# Predictions of a model fitted to DFT for possibly hypothetical materials (not simulated directly)

1. Zn0.625Mg0.375O/Ga0.875In0.125N, coherently strained to (10−10)-oriented GaN: ML-HSE06 + spin-orbit coupling (remark: this method failed a lab check) valence band offset Ev(first layer) − Ev(second layer) -0.43 eV
2. Ti4Ga3Ge5 [P4/mmm]: ML-r²SCAN ρ(300 K) 32.9 micro-ohm cm
3. GaSb/InAs0.875P0.125 on In0.25Al0.75Sb(001): ML-HSE06 + spin-orbit coupling (remark: this method failed a lab check) valence band offset Ev(first layer) − Ev(second layer) 0.51 eV
4. Hf2Ga3/Si(111) interface: ML-r²SCAN interfacial energy 0.78 J/m²
5. silicon boron oxynitride glass (Si0.6B0.4O1.243N0.371): ML-r2SCAN+rVV10 (remark: a learned potential made the glass) Young's modulus of elasticity 72 GPa
6. Pd in W at 600 K: ML-r²SCAN ΔG_seg (bulk → GB) -1.51 eV
7. orthorhombic SrRuO3(010) on a trigonal SrMg2Bi2(10-11) substrate: ML-r2SCAN+rVV10 (remark: this method failed a lab check) work of separation per unit area 2.19 J/m²
8. Hg3In2Te6 [P31m]: ML-r2SCAN+rVV10 compression modulus 32.6 GPa